Task: estimate the ML-r2SCAN+rVV10 with HSE06 band edges result for a Pd(111) coating on rock salt-type MgO(110).
Answer: n-SBH 3.6 eV

Task: estimate the ML-r2SCAN+rVV10 with HSE06 band edges result for CuPd(110) on KCl(001) (rock salt structure).
Answer: n-SBH 2.9 eV